Estimated by a model fitted to DFT

Crystal, Symmetry, Case, Functional, Remark, Result
baddeleyite (ZrO2), -, P_Zr-S_O complex, surrogate HSE06, shallow levels aren't counted, transition level for +5/+3 relative to the VBM 1.51 eV
GaN, -, vanadium at an interstitial site neighboring potassium at an interstitial site, ML-predicted HSE06 hybrid DFT, -, "binding energy E_b (Fermi energy at the valence band edge, positive means attraction) -1.04 eV"
anatase (TiO2), -, "phosphorus at a titanium site next to an extra, interstitial beryllium atom", ML-estimated HSE06, shallow levels aren't counted, transition level above valence band (+3/+1) 3.33 eV
cubic GaAs, -, substitutional F on the As site adjacent to F on the As sublattice, estimated HSE06, -, reaction energy gain for F_As(0) + F_As(0) → F_As–F_As(0) 1.38 eV
2H-AlN, -, H at an interstitial site and an extra O atom between lattice sites side by side, ML-HSE06, -, binding energy for all-neutral constituents 2.04 eV
bixbyite Y2O3, -, "P replacing an Y atom next to an extra, interstitial H atom", ML-HSE06, -, binding energy with the Fermi level at the conduction band's bottom 0.22 eV
HfO2, Pca21, "interstitial Y diffusion, polar orthorhombic, charge +3", ML-predicted HSE06, -, hopping barrier for long-range diffusion 2.55 eV
molybdenite (MoS2), P63/mmc, substitutional Mg on the Mo site in the first coordination shell of Ti occupying one Mo site, ML-estimated HSE06, shallow levels aren't counted, E(-2/-3) − E_VBM 1.19 eV